Surrogate-model predictions

Q: What does surrogate HSE06 give for a pair made of a N dopant on an O site and a P dopant on a Hf site in monoclinic hafnium(IV) oxide?
A: The binding energy for N_O^{5+} + P_Hf^{1+} ⇌ (N_O–P_Hf)^{6+} (energy released on pairing) is 0.86 eV.

Q: What does estimated r2SCAN give for Va_C-mediated Hf_C diffusion in diamond-cubic carbon (charge state 0)?
A: The migration barrier is 9.76 eV.

Task: estimate the ML-predicted HSE06 result for a pair made of a Se dopant on an O site and a F interstitial in hafnium zirconate (space group Pc, No. 7) (alloy in an ordered configuration).
Answer: binding energy for Se_O^{6+} + F_i^{0} ⇌ (Se_O–F_i)^{6+} (energy released on pairing) 1.49 eV

Q: What does estimated HSE06 give for a pair made of a H interstitial and a Ni interstitial in bixbyite diindium trioxide (remark: shallow levels aren't counted)?
A: The (2+/1+) charge transition level above the VBM is 1.91 eV.